Estimated by a model fitted to DFT

Formula  Symmetry  Case  Functional  Result
cubic GaSb  -  Ca-on-Ga substitution with a single Y atom replacing Ga as its nearest neighbour  ML-predicted HSE06  binding energy, neutral complex from neutral partners -0.02 eV
2H-MoS2  P63/mmc  complex of a Fe_Mo substitution and silicon in place of one molybdenum atom  ML-estimated HSE06  charge-conserving binding energy for Fe_Mo(0) + Si_Mo(-1) → Fe_Mo–Si_Mo(-1) -0.02 eV
wurtzite GaN  -  Cl at a site normally held by N with P occupying one N site as its nearest neighbour  estimated HSE06  binding energy (Fermi level at mid-gap) -0.01 eV
ZB GaAs  -  Ga on As's site next to Ge on Ga's site  ML-estimated HSE06  binding energy (positive if they attract) (Ga_As(-2) + Ge_Ga(+1) → Ga_As–Ge_Ga(-1)) 1.16 eV
4H-SiC  -  nearest-neighbor pair of O replacing a Si atom and substitutional Ga on the Si sublattice  ML-HSE06  binding energy (positive if they attract) (Fermi level at the conduction band's bottom) 0.02 eV
zinc-blende SiGe  F-43m  O_Ge-P_Si complex, an ordered alloy  estimated HSE06  neutral complex dissociation energy 1.37 eV
monoclinic HfO2  -  V_O-Cu_i pair  ML-predicted HSE06  fixed-charge binding energy (q = -2) 1.42 eV
monoclinic ZrO2  -  Ba on Zr's site next to Sr on Zr's site  ML-HSE06  stabilization energy of the pair in Ba_Zr(-2) + Sr_Zr(-2) → Ba_Zr–Sr_Zr(-4) -0.33 eV